Surrogate-model predictions

- rhombohedral Ba₃Nb₂O₈(0001) with a cubic Co₂FeAl(111) overlayer: estimated r2SCAN+rVV10 (remark: this method failed a lab check: work of separation) interfacial work of separation 0.36 J m-2
- orthorhombic PdF₄(010) with a monoclinic SrAl₄O₇(100) overlayer: estimated r2SCAN+rVV10 interfacial work of separation 1.68 J m-2
- cubic Ta(111) with an orthorhombic LaRh(010) overlayer: estimated r2SCAN+rVV10 interfacial work of separation 2.7 J m-2
- tetragonal ZnIn₂Te₄(100) with a cubic MgRh₂O₄(100) overlayer: estimated r2SCAN+rVV10 interfacial work of separation 1.49 J m-2
- R-3c Fe2O3(01-12) on Pna21 CdP2(010): estimated r2SCAN+rVV10 interfacial work of separation 0.74 J m-2
- R32 Ni3S2(10-11) on Pm-3m TbMg(110): estimated r2SCAN+rVV10 interfacial work of separation 2.66 J m-2
- orthorhombic KCuO₂(010) with a cubic ScPt₃(100) overlayer: estimated r2SCAN+rVV10 (remark: this method failed a lab check: work of separation) interfacial work of separation 0.49 J m-2
- tetragonal ZrSiS(001) with a cubic Li(100) overlayer: estimated r2SCAN+rVV10 interfacial work of separation 1.29 J m-2
- monoclinic HfTe₃(001) with an orthorhombic NiSi(001) overlayer: estimated r2SCAN+rVV10 interfacial work of separation 1.01 J m-2
- cubic LaRh₂(111) with a trigonal Ta₂C(0001) overlayer: estimated r2SCAN+rVV10 interfacial work of separation 3.5 J m-2
- orthorhombic Bi₂TeO₅(100) with a tetragonal Pa(110) overlayer: estimated r2SCAN+rVV10 (remark: this method failed a lab check: work of separation) interfacial work of separation 4.81 J m-2
- Fm-3m SrO(100) on Pnma Ca2Ge(001): estimated r2SCAN+rVV10 interfacial work of separation 0.75 J m-2
- I4/mcm Ba3SiO5(110) on C2/c LaNbO4(010): estimated r2SCAN+rVV10 interfacial work of separation 1.53 J m-2
- cubic Ti₃InN(100) with an orthorhombic NbB(010) overlayer: estimated r2SCAN+rVV10 interfacial work of separation 3.96 J m-2
- Fm-3m BaF2(110) on Pm-3m Sr3BiN(110): estimated r2SCAN+rVV10 interfacial work of separation 0.74 J m-2
- cubic ZrO₂(110) with a cubic K₃AuO(110) overlayer: estimated r2SCAN+rVV10 interfacial work of separation 1.36 J m-2
- P63/mmc Pt2Si3(0001) on P4/nmm BaHI(001): estimated r2SCAN+rVV10 (remark: this method failed a lab check: work of separation) interfacial work of separation 0.43 J m-2
- cubic ZnTe(110) with a rhombohedral Ba₂BiSbO₆(101̄4) overlayer: estimated r2SCAN+rVV10 interfacial work of separation 0.61 J m-2
- monoclinic CaGa₄O₇(100) with a hexagonal NbN(101̄2) overlayer: estimated r2SCAN+rVV10 (remark: this method failed a lab check: work of separation) interfacial work of separation 2.95 J m-2
- cubic Fe(110) with a tetragonal TaTe₄(100) overlayer: estimated r2SCAN+rVV10 interfacial work of separation 1.6 J m-2
- cubic NaBr(100) with a hexagonal LaCu₂(101̄1) overlayer: estimated r2SCAN+rVV10 (remark: this method failed a lab check: work of separation) interfacial work of separation 0.46 J m-2
- TaN-terminated ε-Fe2N-structured Ta₂N(112̄1)/Pt(001) interface: estimated r2SCAN+rVV10 (remark: this method has passed no lab check, and failed one on pairs that react) interfacial work of separation 5.37 J m-2
- cubic YbPd(110) with a tetragonal CuAl₂(110) overlayer: estimated r2SCAN+rVV10 interfacial work of separation 2.44 J m-2
- tetragonal Sr₄As₂O(001) with a cubic Cu₁₅Si₄(100) overlayer: estimated r2SCAN+rVV10 (remark: this method failed a lab check: work of separation) interfacial work of separation 1.36 J m-2